According to ML-r²SCAN+D3, amorphous Ge18As8Te50S24 (remark: a learned potential made the glass) has a formation energy of -0.03 eV/atom. According to ML-r²SCAN+D4, a Li5Ca35SnGe7P17(-111) slab (P-1, No. 2) has an ionization energy of 2.95 eV.